| Compound | Method | Remark | Work of separation [J m-2] |
|---|---|---|---|
| P63/mmc AlTi4N3(0001) on P63/mmc C(0001), fit 2 | ML-r²SCAN+rVV10 | this method failed a lab check | 1.96 |
| TiAlN₂(001) [rock salt (100)] with an orthorhombic BiVO₄(001) overlayer | ML-r²SCAN+rVV10 | this method failed a lab check | 2.28 |
| LiNi(0001) (P-6m2) with a TaTe₂(20-1) overlayer | ML-r²SCAN+rVV10 | this method failed a lab check | 1.51 |
| AgI(100) with a Sn(101) overlayer, coincidence cell 2 | ML-r²SCAN+rVV10 | this method failed a lab check | 0.48 |
| CuGaSe₂(110) with a TaS₂(0001) overlayer | ML-r²SCAN+rVV10 | this method failed a lab check | 0.30 |
| Fm-3m BaSe(100) on Cmc21 K2Se3(110) | ML-r²SCAN+rVV10 | this method failed a lab check | 0.35 |
| La₂Pd₂O₅(100) with a Te₂O₅(001) overlayer, coincidence cell 2 | ML-r²SCAN+rVV10 | this method failed a lab check | 1.18 |
| TiSb₂(101) with a TiSi(001) overlayer | ML-r²SCAN+rVV10 | this method failed a lab check | 2.02 |